Please note that all values here are machine-learned estimates of the indicated method's results, not actual calculations or measurements. Some random noise has been added.

What does estimated r2SCAN give for the minimum segregation energy (interface minus semiconductor interior, at the most favourable site) of the Sb/SiGe(110) interface with Sc at an interstitial site (remark: an idealized interface)? about -1.9 eV.
In estimated r2SCAN, the segregation energy (dopant energy at the best interface site minus that inside the semiconductor) associated with Sn at a site normally held by Si at the K/Si(111) interface (remark: an idealized interface) is -0.62 eV.
Note that the estimated r2SCAN segregation energy (energy change on moving the dopant from inside the semiconductor to its most stable interface site) for Sn on the Si sublattice at the junction of Rh2Sn (relaxed from COD 1522864) and Si(111) (remark: an idealized interface) is about -0.27 eV.
Using estimated r2SCAN, we find that the bulk-to-interface segregation energy for substitutional Se on the Si site at the boundary between Si(111) and a film of ScNi2Ga (remark: an idealized interface) is about -2.7 eV.
Going by estimated r2SCAN, the dopant segregation energy for Zn at an interstitial site at the interface between TiCu2Al (relaxed from COD 1541231) and Ge(111) (remark: an idealized interface) should be -2.21 eV.
If you need the interface segregation energy (lowest-energy interface site minus semiconductor bulk site) for one Sc atom in an interstitial position at the boundary between SiGe(110) and a film of NiSi (remark: an idealized interface), estimated r2SCAN gives -2.1 eV.
Next is interstitial Co at the interface that Si(001) forms with Nb4N5 (relaxed from COD 1539323) (remark: an idealized interface), where estimated r2SCAN puts the segregation energy per dopant atom at about -1.15 eV.
Estimated r2SCAN | a single P atom replacing Si where Nb3In (relaxed from COD 1538629) meets Si(111) (remark: an idealized interface) | segregation energy | about -0.8 eV
If you need the minimum segregation energy (interface minus semiconductor interior, at the most favourable site) for O at an interstitial site at the interface of Ir2Si on Si(110) (remark: an idealized interface), estimated r2SCAN gives -1.14 eV.
Checked the estimated r2SCAN minimum segregation energy (interface minus semiconductor interior, at the most favourable site) for the C interstitial at the interface of Si(111) with an overlayer of Mg (hcp) (remark: an idealized interface) and got -2.14 eV.
The segregation energy (dopant energy at the best interface site minus that inside the semiconductor) that estimated r2SCAN assigns to one Cl atom in an interstitial position sitting between the IrGa (relaxed from COD 1523837) film and the Si(110) surface (remark: an idealized interface) is -3.36 eV.
Applied to a single Au interstitial at the plane of contact between amorphous La2O3 and Si(001) (remark: an idealized interface; a learned potential made the glass), estimated r2SCAN gives the segregation energy per atom (most stable interface position minus a position inside the semiconductor) as -0.4 eV.
With the estimated r2SCAN functional, the best-site segregation energy for the amorphous SnO2/Si(001) interface with one F atom in an interstitial position (remark: an idealized interface; a learned potential made the glass) works out to -2.15 eV.
